Machine-learning estimates, not calculations

## P-3m1 Ti2O (01-11) covered by Pm-3m YPd3 (100)
ML-predicted r²SCAN+rVV10 results
work of separation: 3.6 J/m²

## Pm-3m TbZn (100) covered by I4/mmm Mn3Ga (001)
ML-predicted r²SCAN+rVV10 results
work of separation: 3 J/m²

## P42/mnm IrO2 (100) covered by Im-3m Fe (110)
ML-predicted r²SCAN+rVV10 results
work of separation: 3.7 J/m²

## R-3m TlSbTe2 (0001) covered by Pnma BaCu2S2 (001)
ML-predicted r²SCAN+rVV10 results
work of separation: 0.6 J/m²

## P63/mmc Ti2GaN(0001) on Pnma Nb2C(201)
ML-predicted r²SCAN+rVV10 results
work of separation: 4.5 J/m²

## I4/mcm CoSn2(100) on P63/mmc WS2(0001)
ML-predicted r²SCAN+rVV10 results
remark: this method failed a lab check: work of separation
work of separation: 0.4 J/m²

## I4/mcm Ni2B (110) covered by I4/mmm HfH2 (101)
ML-predicted r²SCAN+rVV10 results
work of separation: 3.5 J/m²

## Fd-3m LaMg2 (110) covered by Pm-3m HoTl (110)
ML-predicted r²SCAN+rVV10 results
work of separation: 2 J/m²

## Cmcm HfGe2 (010) covered by Pm-3m PaIr3 (110)
ML-predicted r²SCAN+rVV10 results
work of separation: 4.1 J/m²

## Pnnm Ti2Se(100) on I4/mmm MoSi2(001)
ML-predicted r²SCAN+rVV10 results
work of separation: 2.9 J/m²

## Fm-3m Na2S (111) covered by Pm-3m LaPb3 (111)
ML-predicted r²SCAN+rVV10 results
remark: this method failed a lab check: work of separation
work of separation: 0.3 J/m²

## R-3m RbLuSe2 (10-14) covered by P-3m1 TiSe2 (0001)
ML-predicted r²SCAN+rVV10 results
remark: this method failed a lab check: work of separation
work of separation: 0.4 J/m²

## Pm-3m BaNbO3 (100) covered by Im-3m Na (110)
ML-predicted r²SCAN+rVV10 results
work of separation: 0.8 J/m²

## Pnma SrY2O4 (001) covered by P4mm BaTiO3 (110)
ML-predicted r²SCAN+rVV10 results
work of separation: 1.8 J/m²

## P42/mnm RuO2 (100) covered by Pm-3m HoHg (111)
ML-predicted r²SCAN+rVV10 results
work of separation: 4.9 J/m²

## I4/mmm SrGa4 (112) covered by Fd-3m HfW2 (100)
ML-predicted r²SCAN+rVV10 results
work of separation: 3.3 J/m²

## Ir(001) on PtCoO2(11−20) (delafossite structure)
ML-predicted r²SCAN+rVV10 results
remark: this method has passed no lab check, and failed one on pairs that react
work of separation: 3.1 J/m²

## Cmc21 Zn2PN3 (100) covered by R-3c Ga2O3 (01-12)
ML-predicted r²SCAN+rVV10 results
work of separation: 2.6 J/m²

## Fddd TiSi2 (111) covered by P4/mmm FePt (101)
ML-predicted r²SCAN+rVV10 results
work of separation: 3.2 J/m²

## Pbcn MgNb2O6 (110) covered by R-3c InF3 (10-14)
ML-predicted r²SCAN+rVV10 results
work of separation: 1.5 J/m²

## Pm-3m PrHg (110) covered by I4/mcm Hf2Ge (101)
ML-predicted r²SCAN+rVV10 results
work of separation: 2.1 J/m²

## Fm-3m PbSe (100) covered by Cmcm InI (001)
ML-predicted r²SCAN+rVV10 results
work of separation: 0.3 J/m²

## P6322 SrTa4O11 (10-12) covered by Fm-3m Al (100)
ML-predicted r²SCAN+rVV10 results
remark: this method failed a lab check: work of separation
work of separation: 1.4 J/m²

## P63/mmc Be(10-11) on Pnma Pt2Ge3(100)
ML-predicted r²SCAN+rVV10 results
work of separation: 2.9 J/m²